Calculated results with some random noise added

approximate HSE06 gives the C_N-Li_Al pair in wurtzite AlN (P63mc) (remark: C_N–Li_Al(+5) can rearrange into a lower defect; C_N–Li_Al(+5) may not be converged; C_N–Li_Al can rearrange into a lower defect; C_N(+4) may not be converged) an energy lowering upon pairing, C_N(+4) + Li_Al(+1) → C_N–Li_Al(+5) of 5.85 eV.
approximate HSE06 gives Ta on Hf's site next to a vacancy of Zr in Hf0.5Zr0.5O2 in hafnia's polar orthorhombic form, with Hf and Zr in alternate (001) planes (remark: Ta_Hf–v_Zr(+1) can rearrange into a lower defect; the host may rearrange around Ta_Hf–v_Zr(+1); Ta_Hf–v_Zr can rearrange into a lower defect; v_Zr(0) can rearrange into a lower defect; the host may rearrange around v_Zr(0); v_Zr can rearrange into a lower defect) a stabilization energy of the pair in Ta_Hf(+1) + v_Zr(0) → Ta_Hf–v_Zr(+1) of 0.72 eV.
approximate HSE06 gives vacancy-mediated Zr_In (V_In partner) carrying total charge -2 in zinc-blende InP a rate-limiting migration barrier (in all three dimensions) of 1.36 eV.
approximate HSE06 hybrid DFT gives Sc at the Si position neighboring vanadium at the Si position in 4H-SiC (P6₃mc) a transition level above valence band (0/-1) of 1.79 eV.
approximate HSE06 gives the nearest-neighbour configuration of the Ti-on-Zr substitution and substitutional Mg on the Zr site in monoclinic ZrO2 a reaction energy gain for Mg_Zr(-2) + Ti_Zr(-1) → Mg_Zr–Ti_Zr(-3) of -0.6 eV.
approximate r2SCAN predicts that Cl_Se with a neighbouring V_Se, q = +1 in WSe2 (P63/mmc) (bulk 2H) has a migration barrier (within the (0 0 1) plane) of 3.26 eV.
approximate HSE06 predicts that the P_Ge-Si_Ge pair in alpha-quartz GeO2 (P3121) has a binding energy associated with P_Ge(+1) + Si_Ge(0) → P_Ge–Si_Ge(+1) of 0.35 eV.
approximate HSE06 predicts that F on O's site next to a vacancy of O in alpha-Al2O3 (R-3c) has a +1/0 thermodynamic level (from VBM) of 6.59 eV.
approximate r2SCAN gives In interstitial with charge +3 in TiO2 (rutile) (remark: In r2SCAN a form with the displaced host atom further from the guest, or the host further rearranged, lies up to 0.5 eV below the lowest compact form) a diffusion barrier (in all three dimensions) of 1.68 eV.
approximate r2SCAN gives Si-site N with an adjacent Si vacancy with charge 0 in Si (diamond-cubic, unpaired electrons: 1) (remark: The program warned of excitonic_instability at the lowest form or on the highest hop, so an electronic state may not be the lowest) a migration barrier (in all three dimensions) of 2.89 eV.
approximate HSE06 predicts that N at an O site beside N at an O site in InGaZnO4 (P2/m) (an ordered alloy) has a binding energy of the neutral pair of -0.24 eV.
approximate HSE06 predicts that Hf on Ga's site next to Ti on Ga's site in monoclinic Ga2O3 has a +2/+1 level relative to the VBM of 3.13 eV.
approximate HSE06 predicts that the Si_Hf-Ti_Hf complex in monoclinic HfO2 has a pair binding energy at total charge -1 of 0.69 eV.
approximate HSE06 predicts that the Sc_Ti-H_i pair in tetragonal SrTiO3 (I4/mcm) (remark: sensitive to the host's soft mode; the perfect host can distort, which the reference lacks) has a complex binding energy with E_F at the conduction band's bottom of -0.08 eV.
approximate HSE06 predicts that substitutional N on the Ge site and one H atom in an interstitial position on neighbouring sites in germanium has a complex binding energy with E_F at mid-gap of 2.12 eV.
approximate HSE06 gives a nearest-neighbor pair of a V_Mg vacancy and a Sc_Mg substitution in MgO (Fm-3m) a fixed-charge binding energy for Sc_Mg(+1) + v_Mg(-2) → Sc_Mg–v_Mg(-1) of 1.1 eV.
approximate HSE06 gives substitutional Zr on the La sublattice beside Al on the La site in hexagonal La2O3 (P-3m1) a defect-pair binding energy for Al_La(0) + Zr_La(-1) → Al_La–Zr_La(-1) of 0.46 eV.
approximate HSE06 predicts that P on Te's site next to P on Te's site in zinc-blende CdTe has a binding energy (positive if they attract) (P_Te(-1) + P_Te(-1) → P_Te–P_Te(-2)) of -0.26 eV.
approximate HSE06 predicts that a C vacancy beside O on the C site in C (Fd-3m) has a -1/-2 charge-state transition energy above the VBM of 3.92 eV.
approximate HSE06 gives the V_Sn defect adjacent to F occupying one O site in rutile SnO2 (remark: the host may rearrange around F_O–v_Sn(+1); the host may rearrange around F_O–v_Sn(0); F_O–v_Sn can rearrange into a lower defect) a thermodynamic charge transition level (+1/0) from the valence band of 1.72 eV.
approximate r2SCAN predicts that the +1 state of interstitial K atoms in GaAs (F-43m) (zinc-blende) has a migration enthalpy (in all three dimensions) of 1.32 eV.
approximate HSE06 gives one Ge atom in place of a host In atom immediately neighbouring an interstitial F atom in bixbyite In2O3 (remark: Ge_In–F_i can rearrange into a lower defect; F_i can rearrange into a lower defect) a E_B (neutral) of 2.54 eV.
approximate r2SCAN predicts that the +1 state of N_P bound to a nearest-neighbour P vacancy in GaP (zinc-blende) (remark: At the lowest form or the saddle a carrier is only weakly bound, and spreads over much of the supercell) has an activation energy for migration (in all three dimensions) of 2.85 eV.
approximate HSE06 predicts that Re on the W sublattice next to substitutional O on the S site in 2H-WS2 (P63/mmc) (remark: the donor level of Re_W is probably too deep) has a binding energy for all-neutral constituents of 0.12 eV.
approximate HSE06 predicts that a Sc atom occupying a Ga site next to Sn substituting for Ga in wurtzite GaN has a binding energy (attraction positive) for Sc_Ga(0) + Sn_Ga(+1) → Sc_Ga–Sn_Ga(+1) of 0.13 eV.
approximate r2SCAN gives He interstitial in W (bcc) an energy barrier for diffusion (excluding formation) (in all three dimensions) of 0.33 eV.
approximate r2SCAN gives substitutional Mo on the Au sublattice diffusing with a Au vacancy in Au (fcc) a migration barrier (in all three dimensions) of 1.24 eV.
approximate HSE06 gives substitutional C on the Si site immediately neighbouring an interstitial F atom in α-quartz SiO2 (remark: some electrons of C_Si–F_i(-3) may be the host's own; C_Si–F_i(-3) may not be converged; C_Si–F_i can rearrange into a lower defect) a position of the -2/-3 level above the VBM of 7.38 eV.